Estimates from a network trained on simulations for possibly hypothetical materials:

We ran ML-r2SCAN on Ba6CaPbCl16 (Pm) and found that its predicted Eg is 5.0 eV.
We ran ML-r2SCAN on Mg2ZrAu3 (C2/m) and found that its predicted Eg is 0.0 eV.
We ran ML-r2SCAN on Li3Cu13 (Im-3m) and found that its predicted Eg is 0.0 eV.
We ran ML-r2SCAN on TlCuPtS3 (Cmcm) and found that its predicted Eg is 0.0 eV.